Compound & Functional & Remark & Estimated Tauc gap energy E$_T$ [eV] \\
\hline
amorphous Ge$_{0.17}$As$_{0.22}$Te$_{0.61}$ & ML-r²SCAN with HSE06's shift & a learned potential made the glass; this method failed a lab check & 0.7 \\
amorphous Ge56Sb21Se23 & ML-r²SCAN with HSE06's shift & a learned potential made the glass; this method failed a lab check & 0.3 \\
amorphous Hf$_{0.78}$Ti$_{0.17}$Al$_{0.05}$O$_{1.97}$ & ML-r²SCAN with HSE06's shift & a learned potential made the glass; this method failed a lab check & 4.3 \\
amorphous Ta$_{0.81}$Ti$_{0.19}$O$_{2.41}$ & ML-r²SCAN with HSE06's shift & a learned potential made the glass; this method failed a lab check & 4.4 \\
amorphous Si69Na17K14 oxide & ML-r²SCAN with HSE06's shift & a learned potential made the glass; this method failed a lab check & 6.0 \\
amorphous Ge$_{0.36}$Sb$_{0.18}$Te$_{0.17}$Se$_{0.29}$ & ML-r²SCAN with HSE06's shift & a learned potential made the glass; this method failed a lab check & 0.6 \\
amorphous Hf$_{0.61}$Zr$_{0.29}$Ta$_{0.1}$O$_{2.05}$ & ML-r²SCAN with HSE06's shift & a learned potential made the glass; this method failed a lab check & 5.1 \\
amorphous Ga37Sn35W28 oxide & ML-r²SCAN with HSE06's shift & a learned potential made the glass; this method failed a lab check & 3.8 \\
amorphous Hf68Pb32 oxide & ML-r²SCAN with HSE06's shift & a learned potential made the glass; this method failed a lab check & 3.6 \\
amorphous Sb$_{0.37}$Te$_{0.34}$S$_{0.29}$ & ML-r²SCAN with HSE06's shift & a learned potential made the glass; this method failed a lab check & 0.9 \\
amorphous Si63Nb19Al18 oxide & ML-r²SCAN with HSE06's shift & a learned potential made the glass; this method failed a lab check & 4.7 \\
amorphous Ti53Sc37Si10 oxide & ML-r²SCAN with HSE06's shift & a learned potential made the glass; this method failed a lab check & 4.3 \\